A fitted model's guesses:

When Mg3Au4Al4 (Immm) is calculated with ML-DFT (r2SCAN), the E_form is -0.45 eV atom⁻¹. We ran an ML model of the study of adsorption in HSE06 (starting from r2SCAN's structures) on the (011) Pb3 Pd5 surface (P2/c, no. 13) and found that its HSE06 adsorption energy of CO is -1.42 eV. We ran ML-r2SCAN+rVV10 on hexagonal Lu(0001) on cubic ThTe(111) (remark: this method failed a lab check) and found that its ideal work of separation is 2.28 J/m2. We ran ML-r2SCAN+rVV10 on an Ir(100) contact to MoSi2N4 monolayer and found that its rigid work of separation is 0.54 J/m2. When a dilute Bi impurity in fcc Ag is calculated with ML-DFT (r2SCAN), the enthalpy of solution from the pure element is 0.58 eV. We ran ML-r2SCAN+rVV10 on Fm-3m CeO2(111) on I-42d SiO2(110) (remark: this method failed a lab check) and found that its ideal work of separation is 2.30 J/m2. We ran ML-r2SCAN+rVV10 on double-layer ScAgP2Te6 (remark: this method failed a lab check) and found that its W_sep is 0.283 J/m2. When the (10-14) surface of Ra6YRh(BO3)6 (R-3) (from the bulk band edges) is calculated with ML-DFT (r2SCAN), the E_vac − E_VBM is 4.30 eV. We ran ML-DFT (r2SCAN) on paired Ga-on-Al and Al-on-Ga antisites in Al2 Ga1 N3 (Cc, no. 9) (charge: 0) and found that its energy required to interchange two atoms on nearby lattice sites is 0.03 eV. When La2 O9 Ti3 (I23, no. 197) is calculated with ML-DFT (r2SCAN), the E_form is -3.50 eV atom⁻¹. We ran ML-DFT (r2SCAN) on the (100) O16 Si3 Zr5 surface (Cmmm, no. 65) and found that its E_vac − E_VBM is 7.44 eV. When Cr2 I8 Mn1 (P-1, no. 2) is calculated with ML-r2SCAN+U, the E_form is -0.61 eV atom⁻¹.